Task: estimate the ML-DD-RSH-CAM result for magnesium-site yttrium in Al2MgO4 (space group Fd-3m, No. 227) (remark: further charges may be stable).
Answer: transition level ε(+/0) measured from the VBM 8.27 eV

Task: estimate the ML-r2SCAN+rVV10 with HSE06 band edges result for Dy on La's site in LaSbSiO6 (space group Pna21) (remark: further charges may be stable; 4f levels left out).
Answer: transition level ε(+/0) measured from the VBM 0.74 eV

Task: estimate the ML-HSE06 result for the hydrogen interstitial in α-W2La2O9 (remark: further charges may be stable).
Answer: transition level ε(+/0) measured from the VBM 3.72 eV

Task: estimate the ML-r2SCAN with HSE06 band edges result for an oxygen self-interstitial in Ta2Mg2O7 (space group C2/m, No. 12) (remark: further charges may be stable).
Answer: transition level ε(+/0) measured from the VBM 1.21 eV

Task: estimate the ML-HSE06 result for a gadolinium self-interstitial in rock-salt GdN (remark: further charges may be stable).
Answer: transition level ε(+/0) measured from the VBM 0.83 eV

Q: What does ML-r2SCAN+rVV10 with HSE06 band edges give for copper-site magnesium in CuLa3GeSe7 (space group P63, No. 173) (remark: further charges may be stable)?
A: The transition level ε(+/0) measured from the VBM is 2.10 eV.

Q: What does ML-HSE06 give for tellurium-site fluorine in NbCs3Te4 (space group Pnma, No. 62) (remark: further charges may be stable)?
A: The transition level ε(+/0) measured from the VBM is 1.36 eV.

Q: What does ML-HSE06 give for silver-site lanthanum in InAgO2 (space group R-3m, No. 166) (remark: further charges may be stable)?
A: The transition level ε(+/0) measured from the VBM is 1.56 eV.

Task: estimate the ML-r2SCAN with HSE06 band edges result for oxygen-site hydrogen in BaMgO2 (space group I41/a, No. 88) (remark: further charges may be stable).
Answer: transition level ε(+/0) measured from the VBM 3.93 eV

Q: What does ML-r2SCAN with HSE06 band edges give for As on Si's site in Ge3SiO8 (space group P3221) (remark: further charges may be stable)?
A: The transition level ε(+/0) measured from the VBM is 4.21 eV.

Q: What does ML-HSE06 give for the hydrogen interstitial in HgAg2GeTe2S2 (space group C2, No. 5) (remark: further charges may be stable)?
A: The transition level ε(+/0) measured from the VBM is 0.86 eV.

Q: What does ML-HSE06 give for barium-site lanthanum in BiMgBa2Sb (space group Cmc21, No. 36) (remark: further charges may be stable)?
A: The transition level ε(+/0) measured from the VBM is 1.15 eV.

Q: What does ML-HSE06 give for oxygen-site chlorine in WSr3O6 (space group R-3, No. 148) (remark: further charges may be stable)?
A: The transition level ε(+/0) measured from the VBM is 3.79 eV.

Task: estimate the ML-r2SCAN with HSE06 band edges result for the hydrogen interstitial in Li2S (space group Fm-3m, No. 225) (remark: further charges may be stable).
Answer: transition level ε(+/0) measured from the VBM 2.42 eV

Task: estimate the ML-r2SCAN with HSE06 band edges result for an aluminum self-interstitial in MoAlO3 (space group P-31m, No. 162) (remark: further charges may be stable).
Answer: transition level ε(+/0) measured from the VBM 3.26 eV

Task: estimate the ML-DD-RSH-CAM result for vanadium-site molybdenum in Ag2VO6Ta (space group P-1, No. 2) (remark: further charges may be stable).
Answer: transition level ε(+/0) measured from the VBM 2.42 eV

Task: estimate the ML-r2SCAN with HSE06 band edges result for a vacant arsenic site in KRbAs3 (space group Fmmm, No. 69) (remark: further charges may be stable).
Answer: transition level ε(+/0) measured from the VBM 0.41 eV

Task: estimate the ML-DD-RSH-CAM result for the lithium interstitial in PtSe (space group P42/mmc, No. 131) (remark: further charges may be stable).
Answer: transition level ε(+/0) measured from the VBM 1.24 eV

Task: estimate the ML-r2SCAN+rVV10 with HSE06 band edges result for germanium-site aluminum in Sr2GeSe4 (space group Ama2, No. 40) (remark: further charges may be stable).
Answer: transition level ε(+/0) measured from the VBM 0.42 eV

Q: What does ML-DD-RSH-CAM give for fluorine-site sulfur in HfAg2F6 (space group P-62m, No. 189) (remark: further charges may be stable)?
A: The transition level ε(+/0) measured from the VBM is 2.77 eV.

Task: estimate the ML-DD-RSH-CAM result for a vacant selenium site in PbTeSe3 (space group Pnma, No. 62) (remark: further charges may be stable).
Answer: transition level ε(+/0) measured from the VBM 0.54 eV

Task: estimate the ML-r2SCAN with HSE06 band edges result for oxygen-site carbon in Zn3TeO6 (space group R-3, No. 148) (remark: further charges may be stable).
Answer: transition level ε(+/0) measured from the VBM 2.83 eV

Q: What does ML-r2SCAN with HSE06 band edges give for cadmium-site iron in CdCu2GeSe4 (space group I-42m, No. 121) (remark: further charges may be stable)?
A: The transition level ε(+/0) measured from the VBM is 0.28 eV.

Q: What does ML-r2SCAN with HSE06 band edges give for barium-site dysprosium in BaSiP2O8 (space group C2/m, No. 12) (remark: further charges may be stable; 4f levels left out)?
A: The transition level ε(+/0) measured from the VBM is 5.57 eV.

Q: What does ML-HSE06 give for oxygen-site fluorine in GeO2 (space group Pbcn, No. 60) (remark: further charges may be stable)?
A: The transition level ε(+/0) measured from the VBM is 3.99 eV.

Task: estimate the ML-HSE06 result for O vacancy in Na5Y2Zr4O13I (space group P21/m) (remark: further charges may be stable).
Answer: transition level ε(+/0) measured from the VBM 3.60 eV

Task: estimate the ML-r2SCAN with HSE06 band edges result for Ti vacancy in HgTiO3 (space group P21/c) (remark: further charges may be stable).
Answer: transition level ε(+/0) measured from the VBM 0.88 eV

Q: What does ML-r2SCAN with HSE06 band edges give for the hydrogen interstitial in NdPS (space group Pnma, No. 62) (remark: further charges may be stable; 4f levels left out)?
A: The transition level ε(+/0) measured from the VBM is 0.76 eV.

Task: estimate the ML-DD-RSH-CAM result for Cl on S's site in CaLaGa3S7 (space group P21) (remark: further charges may be stable).
Answer: transition level ε(+/0) measured from the VBM 3.17 eV

Q: What does ML-HSE06 give for a vacant oxygen site in InSr2AsO6 (space group P21/c, No. 14) (remark: further charges may be stable)?
A: The transition level ε(+/0) measured from the VBM is 2.56 eV.

Task: estimate the ML-r2SCAN with HSE06 band edges result for a germanium self-interstitial in Mg6Ba4Ge5 (space group Fm-3m, No. 225) (remark: further charges may be stable).
Answer: transition level ε(+/0) measured from the VBM 0.29 eV

Q: What does ML-HSE06 give for magnesium-site titanium in sodalite-type Mg4P6N12S (remark: further charges may be stable)?
A: The transition level ε(+/0) measured from the VBM is 3.74 eV.